Learned estimates of DFT results for known or invented materials (not calculations).

As1 Be1 Ge1 P1 (Cc), arsenic vacancy (V_As) by ML-HSE06 (remark: further charges may be stable) -> transition level above valence band (0/-1) 0.87 eV
Ge1 O16 Sn7 (Immm), nitrogen-on-oxygen substitution (N_O) by ML-HSE06 (remark: further charges may be stable) -> transition level above valence band (0/-1) 2.38 eV
Ag2 In2 S3 Se1 (C2), tin-on-indium substitution (Sn_In) by ML-r2SCAN+rVV10 with HSE06 band edges (remark: further charges may be stable) -> transition level above valence band (0/-1) 1.47 eV
Al1 C1 O1 Sc1 (P63mc), chlorine-on-carbon substitution (Cl_C) by ML-DD-RSH-CAM (remark: further charges may be stable) -> transition level above valence band (0/-1) 2.72 eV
O5 V2 (C2/m), silicon-on-vanadium substitution (Si_V) by ML-r2SCAN+rVV10 with HSE06 band edges (remark: further charges may be stable) -> transition level above valence band (0/-1) 1.89 eV
Ag2 Al1 Ga1 Se4 (I-4), selenium vacancy (V_Se) by ML-r2SCAN+rVV10 with HSE06 band edges (remark: further charges may be stable) -> transition level above valence band (0/-1) 1.54 eV
Br1 In3 Te4 (Pna21), fluorine-on-indium substitution (F_In) by ML-r2SCAN+rVV10 with HSE06 band edges (remark: further charges may be stable) -> transition level above valence band (0/-1) 0.89 eV
Cd1 H2 O8 S2 (P21/c), nitrogen-on-oxygen substitution (N_O) by ML-HSE06 (remark: further charges may be stable) -> transition level above valence band (0/-1) 2.48 eV
Bi2 Dy1 I1 O4 (P4/mmm), magnesium-on-bismuth substitution (Mg_Bi) by ML-HSE06 (remark: further charges may be stable; 4f levels left out) -> transition level above valence band (0/-1) 0.13 eV
Bi1 Ca1 O5 V1 (P21/c), calcium-on-bismuth antisite defect (Ca_Bi) by ML-r2SCAN with HSE06 band edges (remark: further charges may be stable) -> transition level above valence band (0/-1) 1.06 eV
Ag2 Be1 S4 Si1 (P4/m), sulfur vacancy (V_S) by ML-DD-RSH-CAM (remark: further charges may be stable) -> transition level above valence band (0/-1) 2.88 eV
Cr1 In2 Mg4 Mo1 Se8 (P-1), bromine-on-selenium substitution (Br_Se) by ML-DD-RSH-CAM (remark: further charges may be stable) -> transition level above valence band (0/-1) 1.21 eV
Be1 Se4 Zn3 (P-43m), tantalum-on-zinc substitution (Ta_Zn) by ML-HSE06 (remark: further charges may be stable) -> transition level above valence band (0/-1) 2.91 eV
Ni1 O5 Ti2 (C2/c), titanium interstitial (Ti_i) by ML-HSE06 (remark: further charges may be stable) -> transition level above valence band (0/-1) 3.61 eV
Ba2Si5N8 (Pmn21), N vacancy by ML-r2SCAN with HSE06 band edges (remark: further charges may be stable) -> transition level above valence band (0/-1) 3.47 eV
Al1 N1 (P63mc), magnesium-on-aluminum substitution (Mg_Al) by ML-HSE06 (remark: further charges may be stable) -> transition level above valence band (0/-1) 0.69 eV
Ca4LaO(BO3)3 (Cm), Mn on Ca's site by ML-DD-RSH-CAM (remark: further charges may be stable) -> transition level above valence band (0/-1) 6.36 eV
In2Ti4O11 (C2/c), Ti vacancy by ML-HSE06 (remark: further charges may be stable) -> transition level above valence band (0/-1) 1.83 eV
Au1 Ca2 Sb1 (Fm-3m), oxygen-on-antimony substitution (O_Sb) by ML-r2SCAN+rVV10 with HSE06 band edges (remark: further charges may be stable) -> transition level above valence band (0/-1) 0.06 eV
emplectite (BiCuS2), nitrogen-on-sulfur substitution (N_S) by ML-HSE06 (remark: further charges may be stable) -> transition level above valence band (0/-1) 0.06 eV
C4 O4 Ru1 (Ibam), nitrogen-on-oxygen substitution (N_O) by ML-r2SCAN+rVV10 with HSE06 band edges (remark: further charges may be stable) -> transition level above valence band (0/-1) 0.93 eV
YVO4 (P2/c), V vacancy by ML-HSE06 (remark: further charges may be stable) -> transition level above valence band (0/-1) 2.00 eV
Ba2 La1 O6 V1 (P1), lithium-on-lanthanum substitution (Li_La) by ML-r2SCAN with HSE06 band edges (remark: further charges may be stable) -> transition level above valence band (0/-1) 1.16 eV
CsCaInS3 (Pnma), Ca vacancy by ML-r2SCAN with HSE06 band edges (remark: further charges may be stable) -> transition level above valence band (0/-1) 1.19 eV
Ac2 Al1 O6 Sc1 (P21/c), scandium-on-actinium antisite defect (Sc_Ac) by ML-r2SCAN with HSE06 band edges (remark: further charges may be stable) -> transition level above valence band (0/-1) 5.41 eV
Ba1 F4 Zn1 (Cmc21), nitrogen-on-fluorine substitution (N_F) by ML-r2SCAN with HSE06 band edges (remark: further charges may be stable) -> transition level above valence band (0/-1) 2.94 eV
LiCrTiO4 (P4322), P on O's site by ML-r2SCAN with HSE06 band edges (remark: further charges may be stable) -> transition level above valence band (0/-1) 2.41 eV
Co1 Sb1 Ti1 (F-43m), nitrogen-on-antimony substitution (N_Sb) by ML-r2SCAN with HSE06 band edges (remark: further charges may be stable) -> transition level above valence band (0/-1) 0.81 eV
I1 La1 O9 V2 (Pbcm), nitrogen-on-oxygen substitution (N_O) by ML-HSE06 (remark: further charges may be stable) -> transition level above valence band (0/-1) 1.92 eV
Ba1 K1 Li1 Mg1 P2 (Pmma), cobalt-on-magnesium substitution (Co_Mg) by ML-r2SCAN with HSE06 band edges (remark: further charges may be stable) -> transition level above valence band (0/-1) 1.29 eV
In2 P4 Sn1 Zn1 (I-42m), aluminum-on-zinc substitution (Al_Zn) by ML-HSE06 (remark: further charges may be stable) -> transition level above valence band (0/-1) 1.73 eV
Ga2 Ge2 O8 Sr1 (P21/c), aluminum-on-germanium substitution (Al_Ge) by ML-r2SCAN with HSE06 band edges (remark: further charges may be stable) -> transition level above valence band (0/-1) 1.98 eV